Estimated by a model fitted to DFT

When the Hf_Mg-O_i pair in rock-salt MgO is calculated with estimated HSE06, the binding energy (positive if they attract) (between neutral defects) is 4.52 eV.